# Surrogate-model predictions for materials that may not exist (not simulated directly)

Crystal & Space group & Method & Direction-averaged coefficient of linear thermal expansion (CLTE) at 300 K [ppm/°C] \\
\hline
TaTi$_6$V$_{10}$Ir & No. 15 & ML-r2SCAN & 7.5 \\